Calculated results with some random noise added

At the approximate HSE06 level, Mg occupying one Si site next to a single O atom replacing N in β-Si3N4 shows a ε(0/-1) − E_V of 0.68 eV.
According to approximate HSE06, the O_C-V_Si complex in 4H-SiC (remark: v_Si can rearrange into a lower defect) has a pair binding energy (O_C(+2) + v_Si(-1) → O_C–v_Si(+1)) of 3.71 eV.
At the approximate HSE06 level, vanadium migration by the interstitial mechanism in GaAs (space group F-43m) (zinc-blende, charge +2, unpaired electrons: 3) shows a migration energy (Em) for three-dimensional transport of 1.74 eV.
At the approximate HSE06 level, F on the O site beside As substituting for Si in α-quartz SiO2 (remark: the host may rearrange around F_O(0)) shows a E_B (neutral) of 4.86 eV.
According to approximate HSE06, Li substituting for Al paired with substitutional Zn on the Al site at nearest-neighbour distance in wurtzite AlN has a neutral binding energy of 0.18 eV.
According to approximate HSE06, the 1NN complex of Ga occupying one Zn site with the Cl_O substitutional defect in wurtzite ZnO has a binding energy (positive if they attract) (Fermi level at the conduction band's bottom) of -0.69 eV.
At the approximate HSE06 level, a Sr_La substitution in hexagonal La2O3 (space group P-3m1) (remark: the host may rearrange around Sr_La(+1)) shows a transition level above valence band (+1/0) of 0.72 eV.
At the approximate HSE06 level, Cl on O's site next to Hf on Zr's site in m-ZrO2 shows a thermodynamic 0/-1 level above the valence band of 5.17 eV.